Surrogate-model predictions

Compound & Functional & Remark & Work of separation [J/m²] \\
\hline
ScS(100) (Fm3̄m)/ThGe(100) (Fm3̄m) stack & estimated r²SCAN+rVV10 & - & 1.1 \\
Sc₃InN(110) (Pm3̄m)/Zn(0001) (P6₃/mmc) stack & estimated r²SCAN+rVV10 & - & 1.9 \\
Na(110)/BeO(101̄0) interface & estimated r²SCAN+rVV10 & this method failed a lab check: a work of adhesion's change between two substrates & 0.4 \\
Cd(101̄0) (P6₃/mmc)/CdTe(110) (F4̄3m) stack & estimated r²SCAN+rVV10 & this method failed a lab check: work of separation & 0.5 \\
Pnma PdSi(101) on I-43d Y2C3(100) & estimated r²SCAN+rVV10 & - & 2 \\
HfSe₂(0001) (P3̄m1)/Cd₂GeAs₄(100) (Pnma) stack & estimated r²SCAN+rVV10 & - & 0.4 \\
Au(110) (Fm3̄m)/ZrGeO₄(001) (I4₁/a) stack & estimated r²SCAN+rVV10 & this method failed a lab check: work of separation & 0.8 \\
CdTe(111)B (F4̄3m)/CaMgC₂O₆(101̄4) (R3̄) stack & estimated r²SCAN+rVV10 & - & 0.4 \\
Pm-3n Nb3Sn(100) on P21/m HfS3(001) & estimated r²SCAN+rVV10 & this method failed a lab check: work of separation & 2.3 \\
CuAu₃(110) (Pm3̄m)/Cr₃C(010) (Pnma) stack & estimated r²SCAN+rVV10 & - & 4.3 \\
P6/mmm LaGa2(10-11) on P-3m1 Li2CeP2(0001) & estimated r²SCAN+rVV10 & this method failed a lab check: work of separation & 1 \\
Pt₂Si(101) (I4/mmm)/Pt₂B(101̄0) (P6₃/mmc) stack & estimated r²SCAN+rVV10 & - & 2.9 \\
P63/mmc Cr2AlC(0001) on R-3m GeSb2Te4(0001) & estimated r²SCAN+rVV10 & this method failed a lab check: work of separation & 2.1 \\
TiAlN₂(001) (P4/mmm) [rock salt (100)]/NaI(100) (Fm3̄m) stack & estimated r²SCAN+rVV10 & this method failed a lab check: work of separation & 0.5 \\
P63/mmc Zr(10-10) on Fm-3m YB12(110) & estimated r²SCAN+rVV10 & - & 5.2 \\
MgH₂(100) (P4₂/mnm)/GeS(100) (Pnma) stack & estimated r²SCAN+rVV10 & - & 0.3 \\